{"compound": "Ba4Nb2O9", "space_group": "P63/m", "method": "ML-r2SCANh", "total (electronic + ionic) dielectric constant": 17.7}
{"compound": "AlZn2LiO4", "space_group": "I-42m, No. 121", "method": "ML-r2SCAN", "total (electronic + ionic) dielectric constant": 7.3}
{"compound": "CeSeS", "space_group": "C2/m, No. 12", "method": "ML-r2SCAN and r2SCAN+rVV10", "total (electronic + ionic) dielectric constant": 27.8}
{"compound": "CuZn2K3Ge2Te4S4", "space_group": "P-1, No. 2", "method": "ML-r2SCAN", "total (electronic + ionic) dielectric constant": 9.9}
{"compound": "Bi6V2Ca3Se16", "space_group": "P-1, No. 2", "method": "ML-r2SCAN and r2SCAN+rVV10", "total (electronic + ionic) dielectric constant": 41.6}
{"compound": "CdSi2O5", "space_group": "Cmcm, No. 63", "method": "ML-HSE06", "total (electronic + ionic) dielectric constant": 7.9}
{"compound": "LiBiOS", "space_group": "P4/nmm, No. 129", "method": "ML-r2SCAN", "total (electronic + ionic) dielectric constant": 111}
{"compound": "TiMgCu2S4", "space_group": "I-42m, No. 121", "method": "ML-r2SCAN and r2SCAN+rVV10", "total (electronic + ionic) dielectric constant": 11.3}
{"compound": "ZrBaS3", "space_group": "Pnma, No. 62", "method": "ML-r2SCAN and r2SCAN+rVV10", "total (electronic + ionic) dielectric constant": 59.4}
{"compound": "AlK3F6", "space_group": "I4/m, No. 87", "method": "ML-r2SCAN+U and HSE06", "total (electronic + ionic) dielectric constant": 6.38}
{"compound": "K2S2", "space_group": "P6_3/mmc, No. 194", "method": "ML-r2SCAN and r2SCAN+rVV10", "total (electronic + ionic) dielectric constant": 5.43}
{"compound": "HgCdNa4Ge2Se4S4", "space_group": "P2_1/c, No. 14", "method": "ML-r2SCANh", "total (electronic + ionic) dielectric constant": 10.9}
{"compound": "In2GePt3S7", "space_group": "P1, No. 1", "method": "ML-r2SCAN and r2SCAN+rVV10", "total (electronic + ionic) dielectric constant": 15.7}
{"compound": "Zn2Si2AsP3", "space_group": "P1, No. 1", "method": "ML-r2SCAN", "total (electronic + ionic) dielectric constant": 11.5}
{"compound": "Bi2CuLiS4", "space_group": "I-4, No. 82", "method": "ML-r2SCAN and r2SCAN+rVV10", "total (electronic + ionic) dielectric constant": 29.3}
{"compound": "TiCaN2", "space_group": "Pca2_1, No. 29", "method": "ML-r2SCAN", "total (electronic + ionic) dielectric constant": 17.0}
{"compound": "Si3P4", "space_group": "P-43m", "method": "ML-r2SCAN and r2SCAN+rVV10", "total (electronic + ionic) dielectric constant": 13.2}
{"compound": "Al2MgC2", "space_group": "P-3m1, No. 164", "method": "ML-r2SCAN", "total (electronic + ionic) dielectric constant": 20.2}
{"compound": "CaHgSe2", "space_group": "Pmn2_1, No. 31", "method": "ML-r2SCAN and r2SCAN+rVV10", "total (electronic + ionic) dielectric constant": 15.9}
{"compound": "BaGeN2", "space_group": "C2/c, No. 15", "method": "ML-r2SCAN", "total (electronic + ionic) dielectric constant": 18.5}
{"compound": "Be8Ac8S5O15", "space_group": "R3, No. 146", "method": "ML-r2SCAN", "total (electronic + ionic) dielectric constant": 20.4}
{"compound": "Li2WP2O8", "space_group": "P2_1, No. 4", "method": "ML-r2SCAN+U, with HSE06's ε∞", "total (electronic + ionic) dielectric constant": 6.9}
{"compound": "β-AlLi5O4", "method": "ML-r2SCAN", "total (electronic + ionic) dielectric constant": 6.8}
{"compound": "V2CdO6", "space_group": "P321, No. 150", "method": "ML-r2SCAN", "total (electronic + ionic) dielectric constant": 42.3}